Estimates, from a fitted model

Columns: ML-estimated static permittivity; ML-estimated highest phonon frequency ω_max [cm-1]; ML-estimated thermal conductivity [W m⁻¹ K⁻¹]; ML-estimated linear thermal expansion coefficient [ppm/K]; ML-estimated compression modulus [GPa]
Er2CuB8O16, 7.3, 1500, 4.84, 5.8, 133
Sr2Bi6O11, 25.6, 630, 1.41, 15.3, 43.1
Sr4HoBi3O10, 20.8, 660, 1.14, 12.0, 60
LiErSe2, 15.8, 240, 2.33, 17.5, 45.1
ZnSrCaWO6, 22.8, 850, 2.00, 11.3, 140
Li2La4SnI8O25, 11.5, 810, 1.09, 20.6, 48.6
MnCr2CoS6, 15.1, 380, 2.62, 12.5, 67
GeC, 10.1, 770, 536, 3.4, 198
K2HfI6, 8.2, 190, 0.55, 32.9, 12.1
Li2MgTi0.95V0.05O4, 19.2, 720, 3.57, 14.4, 125
Mn3Mg2S8, 12.4, 430, 2.36, 12.2, 62
Eu3Al2P4 (Pnma, orthorhombic), 15.0, 390, 2.59, 11.4, 59
VO2F (Pm-3m, cubic), 29.5, 960, 3.59, 19.7, 31.1
Li7GdP2CBrO8, 8.2, 1300, 1.91, 18.0, 61
NaMoBiWO8, 25.8, 950, 1.43, 12.4, 76
KPrN2O7, 6.9, 1400, 1.13, 27.6, 35.1
ErInO3, 12.1, 630, 9.5, 7.9, 168
NaDySe2, 12.5, 190, 2.61, 17.3, 41.5
Ca5Mn5O13, 18.5, 700, 3.21, 11.9, 135
YbCrS3, 18.0, 360, 1.90, 11.2, 88
DyBiB4O9, 12.5, 1400, 2.07, 13.4, 85
Ba8ScIn4SbO18, 18.6, 690, 1.45, 11.5, 100
TiW2O6, 29.6, 770, 5.2, 6.0, 224
SmCrO0.75S2.25, 17.9, 500, 2.20, 10.5, 107
Zn0.44Mn2.56O4, 11.9, 670, 4.30, 8.3, 183
Ge(ClO3)2, 5.7, 1000, 3.42, 33.3, 18.6
RbAlInP2HO9, 7.4, 1800, 1.98, 11.4, 64
Y4Sm2O9, 14.2, 610, 5.3, 8.7, 144
Sr1.9Ba0.1MgGe2O7, 8.7, 860, 2.17, 10.4, 88
Sr2MnH6S6, 9.6, 2200, 1.41, 16.6, 30.6
Fe2W3O8 (P63mc, hexagonal), 14.2, 790, 5.4, 6.5, 151